# Approximate values from a learned model for real and hypothetical materials (not first-principles results)

GaGeAsSe (P6₃mc)
functional: ML-r2SCAN+rVV10
average sound speed v_avg: 2.30 km/s